Machine-learning estimates, not calculations

[estimated r²SCAN+rVV10] tetragonal CuAl2 (211)/L12 ScRh3 (111) interface: work of separation (WoS) = 4.06 J/m^2
[estimated r²SCAN+rVV10] Pm-3n Nb3Te(110) on P6/mmm ScB2(11-20): work of separation (WoS) = 4.44 J/m^2
[estimated r²SCAN+rVV10] cubic SrS (100)/orthorhombic CaCl2 (010) interface: work of separation (WoS) = 0.52 J/m^2
[estimated r²SCAN+rVV10] orthorhombic YGe3 (010)/marcasite-type NiSb2 (101) interface: work of separation (WoS) = 1.98 J/m^2
[estimated r²SCAN+rVV10] hexagonal Ho (0001)/rhombohedral KLuS2 (10-14) interface (remark: this method failed a lab check: work of separation): work of separation (WoS) = 1.01 J/m^2
[estimated r²SCAN+rVV10] Fm-3m Au(100) on P4/nmm AgLaOS(102) (remark: this method failed a lab check: work of separation): work of separation (WoS) = 1.25 J/m^2
[estimated r²SCAN+rVV10] hexagonal NbN (10-10)/tetragonal NbPd3 (101) interface: work of separation (WoS) = 3.54 J/m^2
[estimated r²SCAN+rVV10] Cu (111) on molybdenum disilicide-type WSi2 (101) (remark: this method has passed no lab check, and failed one on pairs that react): interfacial cleavage energy = 3.38 J/m^2
[estimated r²SCAN+rVV10] Mg (0001) on BaO-terminated cubic perovskite-type BaZrO3 (001) (remark: this method failed a lab check: a work of adhesion's change between two substrates): interfacial cleavage energy = 0.6 J/m^2
[estimated r²SCAN+rVV10] bcc Cr (110)/AuCu3-type TmIn3 (110) interface: work of separation (WoS) = 2.6 J/m^2
[estimated r²SCAN+rVV10] Pm-3m ThTe(111) on P6/mmm La10Si8O3(10-10): work of separation (WoS) = 1.93 J/m^2
[estimated r²SCAN+rVV10] hexagonal AlB2 (10-12)/orthorhombic NaAlF4 (010) interface (remark: this method failed a lab check: work of separation): work of separation (WoS) = 0.44 J/m^2
[estimated r²SCAN+rVV10] Fm-3m ScSb(100) on Pnnm RuSb2(101) (remark: this method failed a lab check: work of separation): work of separation (WoS) = 1.34 J/m^2
[estimated r²SCAN+rVV10] hexagonal Mg (10-10)/rhombohedral Ni3C (01-12) interface: work of separation (WoS) = 3.14 J/m^2
[estimated r²SCAN+rVV10] monoclinic Hf2Te (001)/AuCu3-type TmIn3 (110) interface: work of separation (WoS) = 1.23 J/m^2
[estimated r²SCAN+rVV10] Pnma HfSi(001) on Fd-3m Gd2Ti2O7(100) (remark: this method failed a lab check: work of separation): work of separation (WoS) = 1.31 J/m^2
[estimated r²SCAN+rVV10] monoclinic LaTaO4 (100)/tetragonal BaSrTi2O6 (100) [perovskite (110)] interface: work of separation (WoS) = 1.33 J/m^2
[estimated r²SCAN+rVV10] Cu3Au (111) on CrB-type YSi (010) (remark: this method has passed no lab check, and failed one on pairs that react): interfacial cleavage energy = 2.64 J/m^2
[estimated r²SCAN+rVV10] TiSi2 (111) [Fddd]/rhombohedral TlBiTe2 (0001) interface (remark: this method failed a lab check: work of separation): work of separation (WoS) = 0.51 J/m^2
[estimated r²SCAN+rVV10] tetragonal LuVO4 (110)/NaCl-type LiH (100) interface: work of separation (WoS) = 0.43 J/m^2
[estimated r²SCAN+rVV10] Pb (001) on sinoite-type Si2N2O (110) (remark: this method failed its lab check): interfacial cleavage energy = 0.82 J/m^2
[estimated r²SCAN+rVV10] fcc Pt (110)/cubic SrTl (110) interface: work of separation (WoS) = 3.52 J/m^2
[estimated r²SCAN+rVV10] P-31c Ti3O(10-11) on Pm-3m K3AuO(110) (remark: this method failed a lab check: work of separation): work of separation (WoS) = 1.96 J/m^2
[estimated r²SCAN+rVV10] tetragonal MnAl (201)/cubic ZnS (110) interface (remark: this method failed a lab check: work of separation): work of separation (WoS) = 1.22 J/m^2
[estimated r²SCAN+rVV10] B27-TiB (101)/tetragonal Cs2HgO2 (110) interface (remark: this method failed a lab check: work of separation): work of separation (WoS) = 3.45 J/m^2
[estimated r²SCAN+rVV10] tetragonal HfH2 (112)/rhombohedral Al2O3 (0001) interface (remark: this method failed a lab check: work of separation): work of separation (WoS) = 1.91 J/m^2
[estimated r²SCAN+rVV10] cubic ScPd3 (100)/rhombohedral TlSbTe2 (0001) interface (remark: this method failed a lab check: work of separation): work of separation (WoS) = 0.94 J/m^2
[estimated r²SCAN+rVV10] cubic YPd3 (100)/sulvanite-type Cu3TaTe4 (100) interface (remark: this method failed a lab check: work of separation): work of separation (WoS) = 1.76 J/m^2
[estimated r²SCAN+rVV10] hexagonal NbAu2 (11-20)/monoclinic Pt3Si (10-1) interface: work of separation (WoS) = 3.41 J/m^2
[estimated r²SCAN+rVV10] fcc Cu (111)/perovskite Ti3AlN (100) interface: work of separation (WoS) = 3.14 J/m^2
[estimated r²SCAN+rVV10] tetragonal ZrH2 (101)/tetragonal MoO2 (100) interface: work of separation (WoS) = 1.91 J/m^2
[estimated r²SCAN+rVV10] hexagonal Ba4Ta2O9 (0001)/hexagonal MoTe2 (0001) interface: work of separation (WoS) = 0.27 J/m^2